{"compound": "glassy LaYOx (La:Y = 73:27)", "method": "ML-r2SCAN with HSE06's shift", "remark": "a learned potential made the glass; this method failed a lab check", "predicted Eg (Tauc) [eV]": 4.9}
{"compound": "monolayer BiOCl on a CuZn(110) electrode", "method": "ML-r2SCAN+rVV10", "unrelaxed W_sep [J/m2]": 0.3}
{"compound": "monolayer MoS₂ on a RuAl(110) electrode", "method": "ML-r2SCAN+rVV10 with HSE06 band edges", "remark": "this method failed a lab check", "n-type Schottky barrier [eV]": 0.8}
{"compound": "BaAc2F8", "space_group": "C2/m", "method": "ML-HSE06", "predicted band gap Eg [eV]": 8.9}
{"compound": "Nb₈S₉Br₇", "space_group": "P1", "method": "ML-r²SCAN", "predicted band gap Eg [eV]": 0.0}
{"compound": "F-terminated diamond(100)–RuZn₃ interface", "method": "ML-r²SCAN", "energy per unit interface area [J/m2]": -3.1}
{"compound": "NbTiRaF₈", "space_group": "C2/m", "method": "ML-r2SCAN+U", "me* [m₀]": 23}
{"compound": "MgZnCdTe3", "space_group": "C2/m", "method": "ML-r2SCAN and r2SCAN+rVV10", "ε∞": 6.5}
{"compound": "Al₂Hg₂SrN₄", "space_group": "Cm", "method": "ML-r2SCANh", "ε∞": 6.4}
{"compound": "GaMn₂ThGe", "space_group": "I4mm", "system": "single Mn ↔ Ga site swap, charge: 0", "method": "ML-r²SCAN", "total energy change on exchanging the positions of two nearby atoms [eV]": 1.2}
{"compound": "glassy Ta₀.₃₆B₀.₃Si₀.₂Ti₀.₁₄O₂.₀₃", "method": "ML-r2SCAN+rVV10", "remark": "a learned potential made the glass", "elastic modulus [GPa]": 68}
{"compound": "glassy Al₀.₄₅Si₀.₄₁B₀.₁₄O₁.₇₁", "method": "ML-r²SCAN", "remark": "a learned potential made the glass", "εs": 5.3}
{"compound": "NiCoYO₃", "space_group": "P2₁/c", "method": "ML-r²SCAN", "predicted band gap Eg [eV]": 0.5}
{"compound": "cubic PrN(100)/cubic Si(100) heterojunction, coincidence cell 2", "method": "ML-r2SCAN+rVV10 with HSE06 band edges", "remark": "4f levels left out", "VBO (film relative to the substrate) [eV]": -0.4}
{"compound": "BaZnS2", "space_group": "Pnma", "method": "ML-r2SCAN+rVV10", "predicted band gap Eg [eV]": 2.3}
{"compound": "monolayer Bi2Se3 on NiAl(110)", "method": "ML-r2SCAN+rVV10", "unrelaxed W_sep [J/m2]": 1.6}
{"compound": "Ba6PtAu2In", "space_group": "R3", "system": "neutral Au vacancy, Au-rich", "method": "ML-r²SCAN", "defect formation energy [eV]": 1.3}
{"compound": "Ga12Al4AsP15", "space_group": "R3m", "method": "ML-r²SCAN", "hole effective mass mp* [m₀]": 0.5}
{"compound": "C₁₈H₂₀Li₂O₁₂", "space_group": "P1̄", "method": "ML-r2SCAN+rVV10", "me* [m₀]": 6}
{"compound": "β-In0.25Ga1.75O3/β-Al0.5In0.5GaO3 on β-Al0.5In0.25Ga1.25O3(−201)", "method": "an ML model of a dielectric-dependent hybrid + SOC", "remark": "this method failed a lab check", "VBO (first layer relative to the second layer) [eV]": -0.3}
{"compound": "Ga₃In₂As₃S₃", "space_group": "P2₁/c", "method": "ML-r²SCAN", "high-frequency dielectric constant ε∞ (r2SCAN)": 7.9}
{"compound": "Pt₃IrSc₆O₁₇", "space_group": "P6₃mc", "system": "tellurium at the iridium position (Te_Ir)", "method": "ML-r2SCAN with HSE06 band edges", "remark": "further charges may be stable", "transition level ε(+/0) measured from the VBM [eV]": 1.7}
{"compound": "glassy Al₀.₆₆Mg₀.₂₁Si₀.₁₃O₁.₄₆", "method": "ML-r²SCAN", "remark": "a learned potential made the glass", "formation energy per atom [eV atom⁻¹]": -3.0}
{"compound": "glassy silicon niobium oxynitride (Si₀.₈Nb₀.₂O₁.₃₀₂N₀.₅₃₂)", "method": "ML-r²SCAN", "remark": "a learned potential made the glass", "εs": 7.4}